Surrogate-model predictions

film of TiGe₂(111) on Tc(101̄0) by estimated r2SCAN+rVV10 => work of separation 3.6 J/m²
P4/mbm Hf3Ge2(110) on Pnma HfSi(001) by estimated r2SCAN+rVV10 => work of separation 3.2 J/m²
film of Al₅C₃N(0001) on ScAlN₂(100) [wurtzite (11-20)] by estimated r2SCAN+rVV10 => work of separation 1.3 J/m²
film of CuCl(110) on cubic CdS(110) by estimated r2SCAN+rVV10 => work of separation 0.4 J/m²
film of AuZn(110) on hexagonal C(0001) by estimated r2SCAN+rVV10 => work of separation 0.4 J/m²
film of LaRh₂(111) on NaScO₂(0001) by estimated r2SCAN+rVV10 (remark: this method failed a lab check: work of separation) => work of separation 1.8 J/m²
P63/mmc V2AlC(10-10) on P63/mmc Cr2AlC(10-10) by estimated r2SCAN+rVV10 => work of separation 5.1 J/m²
film of Zn(101̄0) on ZrNi₃(101̄1) by estimated r2SCAN+rVV10 => work of separation 3.7 J/m²
film of hexagonal NbN(101̄1) on CsN₃(110) by estimated r2SCAN+rVV10 (remark: this method failed a lab check: work of separation) => work of separation 0.9 J/m²
Au(111)/N-terminated Ti₃AlN(001) interface by estimated r2SCAN+rVV10 (remark: this method has passed no lab check, and failed one on pairs that react) => work of separation 2.6 J/m²
film of Ru(101̄1) on PdCu₃(100) by estimated r2SCAN+rVV10 => work of separation 4.3 J/m²
film of NdMg₂(110) on RuTe₂(110) by estimated r2SCAN+rVV10 (remark: this method failed a lab check: work of separation) => work of separation 2.3 J/m²
film of Cu₂ZnGeS₄(001) on CdCN₂(011̄2) by estimated r2SCAN+rVV10 => work of separation 0.6 J/m²
Ca(001)/VC(001) interface by estimated r2SCAN+rVV10 (remark: this method has passed no lab check, and failed one on pairs that react) => work of separation 1.8 J/m²
Fddd TiSi2(010) on P3121 AlAsO4(0001) by estimated r2SCAN+rVV10 (remark: this method failed a lab check: work of separation) => work of separation 1.4 J/m²
film of MgPd(111) on PdHg(110) by estimated r2SCAN+rVV10 => work of separation 2.4 J/m²
film of TaN(112̄0) [P6̄2m] on Si(100) by estimated r2SCAN+rVV10 (remark: this method failed a lab check: work of separation) => work of separation 2.3 J/m²
film of Ti(0001) on hexagonal CdSe(0001)A by estimated r2SCAN+rVV10 (remark: this method failed a lab check: work of separation) => work of separation 2.3 J/m²
Pm-3m ScAl3(100) on Fm-3m YSe(100) by estimated r2SCAN+rVV10 => work of separation 1.8 J/m²
film of Ni₂Ge(001) on NbPd₃(001) by estimated r2SCAN+rVV10 => work of separation 4.3 J/m²
film of cubic ZrO₂(111) on KCuO₂(110) by estimated r2SCAN+rVV10 => work of separation 0.3 J/m²
P4/nmm PaAs2(001) on P63mc PbI2(0001) by estimated r2SCAN+rVV10 (remark: this method failed a lab check: work of separation) => work of separation 0.3 J/m²
film of V₃Sb(111) on SrZn₂P₂(0001) by estimated r2SCAN+rVV10 (remark: this method failed a lab check: work of separation) => work of separation 2.9 J/m²
Ce(111)/Si₂N₂O(110) interface by estimated r2SCAN+rVV10 (remark: this method failed its lab check) => work of separation 2.6 J/m²
film of ZrW₂(111) on TlBiTe₂(0001) by estimated r2SCAN+rVV10 (remark: this method failed a lab check: work of separation) => work of separation 2.1 J/m²
Pm-3m Fe4N(110) on I41/amd Sn(110) by estimated r2SCAN+rVV10 => work of separation 2.3 J/m²
film of Pd₄Se(001) on fcc Co(100) by estimated r2SCAN+rVV10 => work of separation 3.4 J/m²
film of KAs(001) on GaSb(110) by estimated r2SCAN+rVV10 => work of separation 0.4 J/m²
film of SrAg₅(0001) on Pd₂Si(0001) by estimated r2SCAN+rVV10 => work of separation 2.4 J/m²
P4/mmm CoPt(101) on P6/mmm HfB2(0001) by estimated r2SCAN+rVV10 => work of separation 5.3 J/m²
film of CuAu(110) on PaIr₃(100) by estimated r2SCAN+rVV10 => work of separation 3.4 J/m²
film of Ru₅Si₃(110) on CuBr(110) by estimated r2SCAN+rVV10 (remark: this method failed a lab check: work of separation) => work of separation 1.8 J/m²